Estimates from a network trained on simulations for possibly hypothetical materials

YScO3/BaSn0.25Ti0.75O3 on KNbO3(001) by an ML model of a dielectric-dependent hybrid+SOC (remark: this method failed a lab check) → valence-band edge of YScO3 above that of BaSn0.25Ti0.75O3 0.0 eV
Sr0.5Pb0.5Ti0.5Sn0.5O3/NaTa0.75Nb0.25O3 heterojunction on a (001) NdGaO3 substrate by an ML model of a dielectric-dependent hybrid+SOC (remark: this method failed a lab check) → valence-band edge of Sr0.5Pb0.5Ti0.5Sn0.5O3 above that of NaTa0.75Nb0.25O3 1.2 eV
SrZr0.25Ti0.75O3/K0.5Ag0.5Ta0.75Sb0.25O3 heterojunction on a (001) SrTiO3 substrate by an ML model of a dielectric-dependent hybrid+SOC (remark: this method failed a lab check) → valence-band edge of SrZr0.25Ti0.75O3 above that of K0.5Ag0.5Ta0.75Sb0.25O3 0.0 eV
β-(Al0.25Ga0.75)2O3/β-Al0.75In0.25GaO3 heterojunction on a (010) β-Al0.5In0.5GaO3 substrate by an ML model of a dielectric-dependent hybrid+SOC (remark: this method failed a lab check) → valence-band edge of β-Al0.5Ga1.5O3 above that of β-Al0.75In0.25GaO3 0.1 eV
SrHf0.25Sn0.75O3/PbHfO3 heterojunction on a (001) KNbO3 substrate by an ML model of a dielectric-dependent hybrid+SOC (remark: this method failed a lab check) → valence-band edge of SrHf0.25Sn0.75O3 above that of PbHfO3 -1.4 eV
YGa0.25Sc0.75O3/Sr0.5Ca0.5ZrO3 heterojunction on a (001) SrTiO3 substrate by an ML model of a dielectric-dependent hybrid+SOC (remark: this method failed a lab check) → valence-band edge of YGa0.25Sc0.75O3 above that of Sr0.5Ca0.5ZrO3 0.5 eV
KTa0.5Nb0.5O3/YInO3 heterojunction on a (001) SrTiO3 substrate by an ML model of a dielectric-dependent hybrid+SOC (remark: this method failed a lab check) → valence-band edge of KTa0.5Nb0.5O3 above that of YInO3 -0.2 eV
PbHfO3/KTa0.5Nb0.5O3 heterojunction on a (001) Ba0.5Pb0.5Hf0.25Sn0.75O3 substrate by an ML model of a dielectric-dependent hybrid+SOC (remark: this method failed a lab check) → valence-band edge of PbHfO3 above that of KTa0.5Nb0.5O3 0.5 eV
KTa0.5Sb0.5O3/PbHfO3 heterojunction on a (001) KNbO3 substrate by an ML model of a dielectric-dependent hybrid+SOC (remark: this method failed a lab check) → valence-band edge of KTa0.5Sb0.5O3 above that of PbHfO3 -1.2 eV
SrSn0.25Ti0.75O3/SrZr0.75Sn0.25O3 on KNbO3(001) by an ML model of a dielectric-dependent hybrid+SOC (remark: this method failed a lab check) → valence-band edge of SrSn0.25Ti0.75O3 above that of SrZr0.75Sn0.25O3 0.6 eV
NaTaO3/LaGa0.5Sc0.5O3 heterojunction on a (001) SrTiO3 substrate by an ML model of a dielectric-dependent hybrid+SOC (remark: this method failed a lab check) → valence-band edge of NaTaO3 above that of LaGa0.5Sc0.5O3 -0.2 eV
β-Al0.75In0.5Ga0.75O3/β-AlIn0.25Ga0.75O3 on β-Al0.5Ga1.5O3(010) by an ML model of a dielectric-dependent hybrid+SOC (remark: this method failed a lab check) → valence-band edge of β-Al0.75In0.5Ga0.75O3 above that of β-AlIn0.25Ga0.75O3 0.2 eV
KNbO3/BaTi0.75Ge0.25O3 heterojunction on a (001) KNbO3 substrate by an ML model of a dielectric-dependent hybrid+SOC (remark: this method failed a lab check) → valence-band edge of KNbO3 above that of BaTi0.75Ge0.25O3 -0.1 eV
NaTaO3/Sr0.5Pb0.5ZrO3 heterojunction on a (001) BaHf0.75Ti0.25O3 substrate by an ML model of a dielectric-dependent hybrid+SOC (remark: this method failed a lab check) → valence-band edge of NaTaO3 above that of Sr0.5Pb0.5ZrO3 -0.7 eV
KTaO3/Sr0.5Pb0.5SnO3 on Ba0.5Pb0.5TiO3(001) by an ML model of a dielectric-dependent hybrid+SOC (remark: this method failed a lab check) → valence-band edge of KTaO3 above that of Sr0.5Pb0.5SnO3 -0.7 eV
LaGa0.25Y0.75O3/LaScO3 heterojunction on a (001) LaScO3 substrate by an ML model of a dielectric-dependent hybrid+SOC (remark: this method failed a lab check) → valence-band edge of LaGa0.25Y0.75O3 above that of LaScO3 0.0 eV
β-Ga2O3/β-ScGaO3 heterojunction on a (010) β-Al0.25Ga1.75O3 substrate by an ML model of a dielectric-dependent hybrid+SOC (remark: this method failed a lab check) → valence-band edge of β-Ga2O3 above that of β-ScGaO3 -0.1 eV
β-Al0.75In0.25GaO3/β-(Al0.25Ga0.75)2O3 heterojunction on a (−201) β-Al0.5In0.25Ga1.25O3 substrate by an ML model of a dielectric-dependent hybrid+SOC (remark: this method failed a lab check) → valence-band edge of β-Al0.75In0.25GaO3 above that of β-Al0.5Ga1.5O3 0.0 eV
LaScO3/KTaO3 heterojunction on a (001) PbTiO3 substrate by an ML model of a dielectric-dependent hybrid+SOC (remark: this method failed a lab check) → valence-band edge of LaScO3 above that of KTaO3 0.2 eV
BaSnO3/SrHf0.75Ti0.25O3 heterojunction on a (001) SrTiO3 substrate by an ML model of a dielectric-dependent hybrid+SOC (remark: this method failed a lab check) → valence-band edge of BaSnO3 above that of SrHf0.75Ti0.25O3 -0.4 eV
Sr0.5Pb0.5HfO3/BiScO3 heterojunction on a (001) KNbO3 substrate by an ML model of a dielectric-dependent hybrid+SOC (remark: this method failed a lab check) → valence-band edge of Sr0.5Pb0.5HfO3 above that of BiScO3 0.0 eV
SrZrO3/AgNbO3 heterojunction on a (001) KTaO3 substrate by an ML model of a dielectric-dependent hybrid+SOC (remark: this method failed a lab check) → valence-band edge of SrZrO3 above that of AgNbO3 -1.3 eV
Ba0.5Sr0.5ZrO3/PbSnO3 heterojunction on a (001) SrHf0.5Sn0.5O3 substrate by an ML model of a dielectric-dependent hybrid+SOC (remark: this method failed a lab check) → valence-band edge of Ba0.5Sr0.5ZrO3 above that of PbSnO3 -1.0 eV
KNbO3/SrHf0.5Ge0.5O3 heterojunction on a (001) CaZr0.75Ti0.25O3 substrate by an ML model of a dielectric-dependent hybrid+SOC (remark: this method failed a lab check) → valence-band edge of KNbO3 above that of SrHf0.5Ge0.5O3 0.5 eV